Q: What does ML-r²SCAN give for largely disordered Zn3Pt on amorphous Al2O3 with 7 O/nm² between them (remark: a learned potential made the glass; this method failed a lab check)?
A: The effective work function is 5.14 eV.

Q: What does ML-r²SCAN give for a Mo3Sb gate on ZrO2 (remark: a learned potential made the glass)?
A: The unrelaxed work of separation is 0.89 J/m².

Q: What does ML-r2SCAN with HSE06 band edges give for manganese on the copper site (MnCu) in alpha-CuAlCl4 (remark: further charges may be stable)?
A: The transition level above valence band (+1/0) is 2.97 eV.

Task: estimate the ML model of the study of adsorption in HSE06 (starting from r2SCAN's structures) result for the Ca3ZnN (211) surface (Pm-3m, cubic).
Answer: adsorption energy of CO by HSE06 -1.46 eV